Values estimated by a neural network for possibly hypothetical materials (not first-principles results):

[ML-r2SCAN+U] MnO (P63mc), Mn and O on each other's sites, charge: 0: swap energy ΔE_swap for two nearby atoms = 9.66 eV
[ML-r2SCAN meta-GGA] Lu2GeO5 (#14), (1 0 0)-oriented surface: meta-GGA (r2SCAN) adsorption energy for *C = 4.80 eV
[ML-r2SCAN+rVV10] Sb-Ge-W glass (25 at.% Ge and 23 at.% W, balance Sb) (remark: a learned potential made the glass): E = 58 GPa
[ML-r2SCAN+rVV10] Mn3Se4Ge4 (#10), (1 0 3)-oriented surface: surface energy = 0.55 J m-2